These calculated values have been blurred a little, so none is exact

The N_O-H_i associate in baddeleyite-type HfO2 was studied in approximate HSE06 hybrid DFT, where its (0/+2) defect level above the top of the valence band equals 1.37 eV. Within approximate HSE06 hybrid DFT, the F_C-Ti_Si associate in 4H-SiC is found to have a complex binding energy (> 0 is attractive) for (F_C–Ti_Si)^{+3} formed from F_C^{+3} + Ti_Si^{0} of 0.91 eV.